Approximate values: calculated results with some random noise added.

Applied to Hf on Al's site next to a vacancy of La in rhombohedral LaAlO3 (R-3c), approximate HSE06 gives the (-1/-2) CTL above the VBM as about 0.5 eV.
Next is a Ti2In5 contact on InGaAs2(001) (remark: this method failed its lab check), where approximate r²SCAN with HSE06 band edges puts the hole injection barrier at about 0.44 eV.
The value we adopt for the approximate r²SCAN activation energy for diffusion (E_a) of V(Rh)-mediated Co(Rh) diffusion in Rh is 3.21 eV.
With the approximate r²SCAN+rVV10 with HSE06 band edges functional, the electron injection barrier for a film of Au(001) on wurtzite-type ZnO(11−20) works out to 0.4 eV.
Approximate r²SCAN puts the unrelaxed work of separation for Mo3Au on amorphous ZrO2 (remark: a learned potential made the glass) at about 2.2 J/m2.
This section concerns F-doped Al at 800 K, whose GB segregation energy at the energetically preferred site in approximate r²SCAN is about -0.44 eV.
The entry for a CdCl2/BiI3 heterobilayer (remark: this method failed a lab check: barrier for holes) records the approximate r²SCAN+rVV10 with HSE06 band edges band offset VBM(BiI3) − VBM(CdCl2) as about 2.13 eV.
Evaluating the E_b for Ca(Zr)^0 + Sc(Zr)^-1 ⇌ (Ca(Zr)-Sc(Zr))^-1 (> 0 is attractive) for a pair made of substitutional calcium on the zirconium site and substitutional scandium on the zirconium site in monoclinic ZrO2 (P21/c) (remark: the host may rearrange around Ca_Zr–Sc_Zr(-1); the host may rearrange around Ca_Zr(0)) with approximate r²SCAN gives 0.4 eV.
When a Σ13(510) grain boundary in Mo with C for its tight atom is treated with approximate HSE06 (Ansatz, on a learned potential's structure, coarse mesh), the segregation energy per point defect is -1.57 eV.
For the Si0.09375Ge0.90625/GaAs heterojunction grown on GaAs(110) (remark: this method failed a lab check: barrier for electrons), the approximate HSE06 with spin–orbit coupling band offset CBM(GaAs) − CBM(Si0.09375Ge0.90625) is -0.15 eV.
Approximate r²SCAN+rVV10 with HSE06 band edges puts the band offset CBM(Ca(OH)2) − CBM(PbFI) for a Ca(OH)2/PbFI heterobilayer at 2.8 eV.
For the AgTa0.75Sb0.25O3/KTaO3 heterojunction grown on YInO3(001), the band offset VBM(AgTa0.75Sb0.25O3) − VBM(KTaO3) at the approximate dielectric-dependent hybrid with spin–orbit coupling level of theory is about 0.86 eV.
If approximate HSE06 is used for cobalt interstitial migration in 3C-SiC (F-43m, neutral charge state, unpaired electrons: 1), the resulting barrier to long-range migration in three dimensions is about 2.8 eV.
As for an interfacial Zn impurity occupying the Al, Ga or In site in the In0.5Al0.5As-on-In0.5Ga0.5As(001) heterostructure (1.44×10¹⁴ per cm²), the impurity transfer energy from bulk In0.5Ga0.5As to bulk In0.5Al0.5As with approximate HSE06 comes out at 0.20 eV.
For the band offset VBM(GaAs) − VBM(In0.125Al0.625Ga0.25As0.375P0.625) for the GaAs/In0.125Al0.625Ga0.25As0.375P0.625 heterojunction grown on AlAs0.6875P0.3125(001), the approximate HSE06 with spin–orbit coupling value is about 0.76 eV.
Within the approximate PBE0 approximation, the (+1/0) CTL above the VBM for N on O's site next to P on Si's site in HfSiO4 (I41/amd) takes the value 2.3 eV.
Our approximate HSE06 estimate of the (0/-1) CTL below the CBM for a pair made of substitutional titanium on the zirconium site and the oxygen vacancy in m-ZrO2 is 0.58 eV.
Applied to the Si0.75Ge0.25/Si(110) heterojunction with Tl on an interfacial Ge or Si site (1.19×10¹⁴ per cm²) (remark: the alloy is an ordered stand-in), approximate r²SCAN gives the segregation energy relative to bulk silicon as -0.12 eV.
